According to ML-HSE06+SOC, the InAlP (In content 87.5%)/InGaP (In content 62.5%) interface on InP(001) (remark: this method failed a lab check) has a valence band lineup (In₀.₈₇₅Al₀.₁₂₅P measured from In₀.₆₂₅Ga₀.₃₇₅P) of -0.2 eV.

According to ML-HSE06+SOC, In0.125Ga0.875As/In0.25Ga0.75As0.75P0.25 on InP(001) (remark: this method failed a lab check) has a valence band lineup (In₀.₁₂₅Ga₀.₈₇₅As measured from In₀.₂₅Ga₀.₇₅As₀.₇₅P₀.₂₅) of 0.1 eV.

At the ML-HSE06+SOC level, the In₀.₂₅Ga₀.₇₅As₀.₆₂₅P₀.₃₇₅/InAlP (In content 18.75%) interface on GaAs(001) (remark: this method failed a lab check) shows a valence band lineup (In₀.₂₅Ga₀.₇₅As₀.₆₂₅P₀.₃₇₅ measured from In₀.₁₈₇₅Al₀.₈₁₂₅P) of 0.7 eV.

According to ML-HSE06+SOC, the GaAsSb (Sb content 68.75%)/AlGaSb (Al content 75%) interface on InP(110) (remark: this method failed a lab check) has a valence band lineup (GaAs₀.₃₁₂₅Sb₀.₆₈₇₅ measured from Al₀.₇₅Ga₀.₂₅Sb) of 0.0 eV.

At the ML-HSE06+SOC level, Al0.75Ga0.25Sb/In0.9375Al0.0625As0.4375P0.5625 on InAs(001) (remark: this method failed a lab check) shows a valence band lineup (Al₀.₇₅Ga₀.₂₅Sb measured from In₀.₉₃₇₅Al₀.₀₆₂₅As₀.₄₃₇₅P₀.₅₆₂₅) of 0.5 eV.

At the ML-HSE06+SOC level, the AlGaP (Al content 18.75%)/AlP interface on Al₀.₅Ga₀.₅As(001) (remark: this method failed a lab check) shows a valence band lineup (Al₀.₁₈₇₅Ga₀.₈₁₂₅P measured from AlP) of 0.5 eV.

According to ML-HSE06+SOC, the AlGaN (Al content 56.25%)/HgO interface on Cd₀.₀₆₂₅Zn₀.₉₃₇₅O(0001) (remark: this method failed a lab check) has a valence band lineup (Al₀.₅₆₂₅Ga₀.₄₃₇₅N measured from HgO) of -0.6 eV.

At the ML-HSE06+SOC level, the AlGaN (Al content 12.5%)/InAlN (In content 18.75%) interface on AlN(0001) (remark: this method failed a lab check) shows a valence band lineup (Al₀.₁₂₅Ga₀.₈₇₅N measured from In₀.₁₈₇₅Al₀.₈₁₂₅N) of 0.2 eV.